# Properties predicted by machine learning for known or invented materials (not first-principles results)

[ML-DFT-r2SCAN] Sc4GaTeSe2 (P2/m): interband ε2 (1.5 eV) = 14.0